Surrogate-model predictions

With ML-predicted r2SCAN+rVV10, we obtain for NbSe3 (001) on ZrCoBi (110) (remark: this method failed a lab check: work of separation) an ideal work of separation of 1.4 J/m^2.
With ML-predicted r2SCAN+rVV10, we obtain for Ba2NF (10-14) on BiOI (001) an ideal work of separation of 0.51 J/m^2.
With ML-predicted r2SCAN+rVV10, we obtain for RuSi (100) on hexagonal CdS (10-10) an ideal work of separation of 1.17 J/m^2.
Calculations on Nb3Te (111) on Bi2Te3 (0001) with ML-predicted r2SCAN+rVV10 (remark: this method failed a lab check: work of separation) yield an ideal work of separation of 2.11 J/m^2.
Calculations on Cu6Sn5 (110) on TiSi2 (010) [Fddd] with ML-predicted r2SCAN+rVV10 yield an ideal work of separation of 2.36 J/m^2.
Calculations on Zr2Se (010) on Pd2Si (0001) with ML-predicted r2SCAN+rVV10 yield an ideal work of separation of 3.05 J/m^2.
With ML-predicted r2SCAN+rVV10, we obtain for Pm-3m VRh3(110) on P6/mmm ZrB2(10-11) an ideal work of separation of 4.53 J/m^2.
With ML-predicted r2SCAN+rVV10, we obtain for cubic CsPbBr3 (100) on SnO (001) an ideal work of separation of 0.31 J/m^2.
Calculations on Ti2InN (0001) on Ba2PCl (0001) with ML-predicted r2SCAN+rVV10 (remark: this method failed a lab check: work of separation) yield an ideal work of separation of 1.02 J/m^2.
Calculations on ThNi2 (10-11) on Er (10-11) with ML-predicted r2SCAN+rVV10 yield an ideal work of separation of 2.81 J/m^2.
Calculations on InSb (111)A on CaMg2Sb2 (0001) with ML-predicted r2SCAN+rVV10 yield an ideal work of separation of 0.87 J/m^2.
Calculations on hexagonal NbN (10-10) on Th2N2Te (101) with ML-predicted r2SCAN+rVV10 (remark: this method failed a lab check: work of separation) yield an ideal work of separation of 1.07 J/m^2.
With ML-predicted r2SCAN+rVV10, we obtain for F-43m GaN(110) on Im-3 CoSb3(110) an ideal work of separation of 1.37 J/m^2.
With ML-predicted r2SCAN+rVV10, we obtain for Rh (100) on SrHg (100) an ideal work of separation of 3.04 J/m^2.
With ML-predicted r2SCAN+rVV10, we obtain for Cmcm ScSi(001) on Im-3m V(110) an ideal work of separation of 3.51 J/m^2.
Calculations on Fm-3m ScAs(100) on I-4 ZnAl2Se4(100) with ML-predicted r2SCAN+rVV10 (remark: this method failed a lab check: work of separation) yield an ideal work of separation of 0.31 J/m^2.